Estimates, from a fitted model

For each compound: ML-estimated formation enthalpy [eV/at.]; ML-estimated Debye temperature θ_D [K]; ML-estimated incompressibility [GPa]; ML-estimated volume per atom [Å³]
CrAg5 0.06, 226, 94, 17.1
Ge2Nb2O -1.06, 370, 146, 15.5
Mg3ZnN (space group No. 221) -0.45, 509, 76, 15.4
TbSbO4 -2.68, 422, 158, 12.9
S5Si3 -0.78, 254, 17.7, 24
Zn9GaAs7 -0.30, 277, 66, 21
RbSe6S2 -0.31, 149, 13.6, 28
VInNi2 -0.15, 259, 157, 13.6
K0.85Rb0.15AuBr4 -0.84, 108, 12.4, 33
TiNi7 -0.24, 449, 195, 11.3
YCO3 (space group Pnma) -2.80, 495, 111, 11.6
ZrF2 -3.28, 382, 85, 13.1
ZrCd3Se2Cl6 -1.42, 182, 28.0, 26
Al2Ni -0.47, 491, 122, 14.6
K(ZnTe)2 -0.74, 172, 26.9, 29
CdP -0.17, 257, 66, 21
LaSn2 -0.72, 218, 55, 29
ZrNb2 -0.05, 201, 139, 19.8
SV2 -0.76, 513, 155, 13.6
KSr2BeB3O8 -2.96, 420, 62, 12.4
Al23Tm6 -0.34, 369, 80, 19.0
Ba0.97Pb0.03Cl0.968 -2.29, 179, 30.9, 34
Y2Te3 -1.61, 207, 39.1, 34
Li3CrF6 -3.13, 518, 56, 10.1
CuCoSe2 -0.33, 251, 78, 18.1
CdSeO4 -1.09, 308, 63, 13.4
InCl3 -1.40, 166, 13.4, 27
Tl2HgGeS4 -0.38, 146, 28.2, 25
Ir0.86V0.14O2 -1.05, 432, 291, 10.6
Ba4SBr6 -2.54, 172, 27.2, 35
Y2GaNi2 -0.55, 294, 87, 18.8
La7GdS12 -2.45, 289, 78, 25